Neural-network predictions for possibly hypothetical materials

Crystal, Space group, System, Functional, Remark, Result
rhombohedral Hf₄Mg₃O₈, "R3̄m, No. 166", "neutral oxygen vacancy, O-rich", ML-r2SCAN, -, formation energy E_f 6.04 eV
BaO(100) (Fm3̄m)/CdSnAs₂(100) (I4̄2d) heterojunction, -, -, ML-r2SCAN+rVV10 with HSE06 band edges, -, valence-band edge of BaO above that of CdSnAs₂ -1.72 eV
double perovskite Ba₂NbO₆Y, -, "neutral niobium vacancy, Nb-rich", ML-r2SCAN, -, formation energy E_f 16.28 eV
hexagonal B₄TaTi, "P6/mmm, No. 191", -, ML-PBEsol, -, G-modulus 249 GPa
PbHf0.5Sn0.5O3/Ba0.5Pb0.5TiO3 on PbHfO3(001), -, -, an ML model of a dielectric-dependent hybrid + spin-orbit coupling, this method failed a lab check, valence-band edge of PbHf₀.₅Sn₀.₅O₃ above that of Ba₀.₅Pb₀.₅TiO₃ -0.06 eV
"Ge–As–S glass (14 at.% Ge, 37 at.% As and 49 at.% S)", -, -, ML-r2SCAN+D3, a learned potential made the glass, ΔEf -0.10 eV per atom
monoclinic InS₆Sb₃(100) surface, "P2₁/m, No. 11", from the bulk band edges, ML-r2SCAN+rVV10, -, ionisation energy 5.51 eV
orthorhombic Ca₂N₃Nb(100) surface, "Cmce, No. 64", -, ML-PBEsol, -, specific surface energy 0.95 J m-2
"BaZrO₃(100) (Pm3̄m) covered by Mg₂Si(111) (Fm3̄m), fit 2", -, -, ML-r2SCAN+rVV10, this method failed a lab check, work per unit area to separate the interface into two free surfaces 1.31 J m-2
tetragonal CdGa₄MnS₈, "P4̄, No. 81", "neutral manganese vacancy, Mn-rich", ML-r2SCAN, -, formation energy E_f 4.19 eV
monoclinic HgO₅Zr₂, "P2₁/c, No. 14", -, ML-r2SCANh, -, formation energy from the elements -2.87 eV per atom
monoclinic Ge₃O₈S₂(104̄) surface, "P2₁/c, No. 14", from the bulk band edges, ML-r2SCAN+U, -, ionisation energy 6.87 eV
monoclinic F₈Na₂Ti, "C2/m, No. 12", -, ML-r2SCAN+rVV10, -, hole effective mass 9.1 mₑ
triclinic Hf₇O₁₆Ti, "P1, No. 1", nitrogen replacing titanium, ML-r2SCAN with HSE06 band edges, further charges may be stable, charge-state transition level (-/0) referenced to the VBM 2.25 eV
a-LuTaO₄ deposited on Si₃Ge, -, -, ML-r2SCAN with hybrid band edges, a learned potential made the glass; this method failed a lab check, conduction band discontinuity (LuTaO₄ relative to Si₃Ge) 1.46 eV
triclinic AlBiLi₂(010) surface, "P1̄, No. 2", -, ML-r2SCAN+rVV10, -, specific surface energy 0.50 J m-2